These calculated values have been blurred a little, so none is exact

Task: estimate the approximate HSE result for In on Hf's site next to interstitial Cu in monoclinic HfO2 in P21/c.
Answer: charge-state transition level (+1/0) referenced to the VBM 2.36 eV

Q: What does approximate HSE give for substitutional Zr on the Al site next to substitutional Zn on the Al site (Zr<sub>Al</sub>–Zn<sub>Al</sub>) in alpha-Al<sub>2</sub>O<sub>3</sub>?
A: The pairing energy for Zn<sub>Al</sub><sup>+1</sup> + Zr<sub>Al</sub><sup>+1</sup> -> (Zn<sub>Al</sub>-Zr<sub>Al</sub>)<sup>+2</sup> (positive if bound) is 0.02 eV.

Task: estimate the approximate HSE result for C<sub>i</sub> diffusion in YF<sub>3</sub> in Pnma, #62 (orthorhombic, q=-2, unpaired electrons: 2).
Answer: migration barrier height along [0 0 1] 0.78 eV

Q: What does approximate HSE give for substitutional Li on the Ga site next to substitutional B on the Ga site (Li<sub>Ga</sub>–B<sub>Ga</sub>) in α-GaN (remark: the host may rearrange around B_Ga–Li_Ga(+2))?
A: The pairing energy for Fermi level at the valence band maximum (positive if bound) is 1.18 eV.

Q: What does approximate r²SCAN give for Pt<sub>i</sub> diffusion in BN in F-43m, #216 (zinc-blende, q=0)?
A: The 3D migration energy barrier E<sub>m</sub> is 4.26 eV.

Q: What does approximate HSE give for substitutional Ag on the Zn site (Ag<sub>Zn</sub>) in B4 ZnO?
A: The charge-state transition level (+1/0) referenced to the VBM is 0.44 eV.

Q: What does approximate HSE give for an interstitial F atom next to substitutional P on the C site (F<sub>i</sub>–P<sub>C</sub>) in 4H-SiC (remark: P_C–F_i(+2) is lower with its parts further apart)?
A: The charge-state transition level (+2/0) referenced to the VBM is 0.56 eV.

Q: What does approximate HSE give for an O vacancy next to substitutional Hf on the Al site (V<sub>O</sub>–Hf<sub>Al</sub>) in rhombohedral LaAlO<sub>3</sub> in R-3c, #167?
A: The charge-state transition level (+2/+1) referenced to the VBM is 3.8 eV.